Surrogate-model predictions

Crystal & Method & Remark & W$_{sep}$ [J m-2] \\
\hline
MoSi-terminated Mo$_{3}$Si(001) covered by La(001) & ML-predicted r²SCAN+rVV10 & this method has passed no lab check, and failed one on pairs that react & 2.93 \\
cubic LiZn(100) covered by cubic Ti$_{3}$AlC(110) & ML-predicted r²SCAN+rVV10 & - & 2.81 \\
Pm-3m LaPd3(111) on P6/mmm FeSn(0001) & ML-predicted r²SCAN+rVV10 & - & 2.51 \\
P42/mnm MgF2(101) on P-3m1 SrMg2N2(10-11) & ML-predicted r²SCAN+rVV10 & - & 0.94 \\
P21/c Co2Al9(001) on C2/m CoGe(110) & ML-predicted r²SCAN+rVV10 & - & 3.58 \\
orthorhombic ScAlO$_{3}$(100) covered by cubic Ca$_{3}$BiN(110) & ML-predicted r²SCAN+rVV10 & - & 1.3 \\
tetragonal Sr$_{4}$P$_{2}$O(101) covered by cubic Nb(111) & ML-predicted r²SCAN+rVV10 & this method failed a lab check: work of separation & 1.72 \\
rhombohedral AgInO$_{2}$(01$\bar{1}$2) covered by tetragonal MgSb$_{2}$O$_{6}$(100) & ML-predicted r²SCAN+rVV10 & - & 0.99 \\
hexagonal GaS(0001) covered by cubic TmMg(110) & ML-predicted r²SCAN+rVV10 & this method failed a lab check: work of separation & 1.22 \\
rhombohedral BaGeF$_{6}$(01$\bar{1}$2) covered by tetragonal CoPt(100) & ML-predicted r²SCAN+rVV10 & this method failed a lab check: work of separation & 0.58 \\
hexagonal MoN(11$\bar{2}$0) covered by cubic Pt(110) & ML-predicted r²SCAN+rVV10 & - & 4.29 \\
tetragonal CuAlS$_{2}$(110) covered by cubic Al(100) & ML-predicted r²SCAN+rVV10 & this method failed a lab check: work of separation & 0.74 \\
tetragonal FePd(001) covered by cubic TiRu(110) & ML-predicted r²SCAN+rVV10 & - & 4.7 \\
I4/mcm Ba3TiS5(001) on P-42m AgIn5Se8(001) & ML-predicted r²SCAN+rVV10 & - & 0.65 \\
trigonal CaZn$_{2}$P$_{2}$(10$\bar{1}$1) covered by tetragonal ZrSiS(001) & ML-predicted r²SCAN+rVV10 & this method failed a lab check: work of separation & 0.44 \\
rhombohedral HgIn(10$\bar{1}$4) covered by rhombohedral PdCoO$_{2}$(01$\bar{1}$2) & ML-predicted r²SCAN+rVV10 & - & 1.54 \\
cubic K$_{2}$SnCl$_{6}$(100) covered by cubic TaC(100) & ML-predicted r²SCAN+rVV10 & this method failed a lab check: work of separation & 0.39 \\
Ibam Ba2ZnBi2(010) on I4/mmm CsAuCl3(001) & ML-predicted r²SCAN+rVV10 & - & 0.6 \\
Cmce Ga(001) on Pm-3m TlCl(100) & ML-predicted r²SCAN+rVV10 & this method failed a lab check: work of separation & 0.33 \\
tetragonal GeO$_{2}$(110) covered by orthorhombic WP$_{2}$(021) & ML-predicted r²SCAN+rVV10 & this method failed a lab check: work of separation & 0.74 \\
orthorhombic Sr$_{3}$P$_{4}$(110) covered by tetragonal TiAl(110) & ML-predicted r²SCAN+rVV10 & this method failed a lab check: work of separation & 1.43 \\
film of RbLaS₂(0001) on SnO₂(101) & ML-predicted r²SCAN+rVV10 & - & 0.39 \\
cubic Nb(100) covered by cubic Li(110) & ML-predicted r²SCAN+rVV10 & - & 1.73 \\
orthorhombic Ca$_{3}$SiO(100) covered by cubic SmRh(110) & ML-predicted r²SCAN+rVV10 & this method failed a lab check: work of separation & 1.31 \\
cubic Na$_{2}$O(110) covered by hexagonal Zr$_{5}$Ge$_{3}$(10$\bar{1}$0) & ML-predicted r²SCAN+rVV10 & this method failed a lab check: work of separation & 2.27 \\
Ibam Ba2ZnBi2(010) on P42/mmc PtS(101) & ML-predicted r²SCAN+rVV10 & - & 1.21 \\
cubic Si(111) covered by cubic K$_{2}$PdCl$_{6}$(111) & ML-predicted r²SCAN+rVV10 & - & 1.61 \\
cubic NaCl(110) covered by tetragonal Nb$_{3}$B$_{2}$(110) & ML-predicted r²SCAN+rVV10 & this method failed a lab check: work of separation & 0.79 \\
tetragonal CuAl$_{2}$(211) covered by orthorhombic Cu$_{2}$SnTe$_{3}$(010) & ML-predicted r²SCAN+rVV10 & - & 1.08 \\
cubic BAs(100) covered by hexagonal MoP(10$\bar{1}$0) & ML-predicted r²SCAN+rVV10 & this method failed a lab check: work of separation & 2.05 \\
tetragonal TaP(001) covered by tetragonal Gd$_{2}$BiO$_{2}$(103) & ML-predicted r²SCAN+rVV10 & - & 2.9 \\
trigonal V$_{6}$C$_{5}$(0001) covered by cubic FeNi$_{3}$(111) & ML-predicted r²SCAN+rVV10 & - & 5.07 \\